Estimates, from a fitted model

For each compound: ML-estimated formation enthalpy per atom [eV per atom]; ML-estimated Debye temperature [kelvin]; ML-estimated hardness [HV]; ML-estimated Youngs modulus [GPa]
CuO3: -0.17 329 404 63
LiBrF4: -1.67 218 105 23
K2CdBr4: -1.66 143 29.7 18
Ba2Cr3H2Cl11: -1.78 208 143 29
TiAsI: -0.81 208 266 52
NiC2: 0.33 635 1933 260
Cr3NiN: -0.25 493 876 260
InK3N2: -0.10 261 208 45
LiFeAs2: -0.41 305 347 90
Ag(LiTe)2: -0.70 180 100 30
ScO: -3.18 666 1108 260
Ir2B: -0.13 330 1048 270
K2PdC3Cl7: -0.86 163 86 13
CsNdF4: -3.94 243 168 51
CuSi2O5: -2.56 493 977 110
Pr3Zn22: -0.29 357 484 130